Approximate values from a learned model for materials that may not exist:

[ML-r2SCAN+U] Cr2GeSbIr2O12 (space group Cc, monoclinic): shear modulus = 115 GPa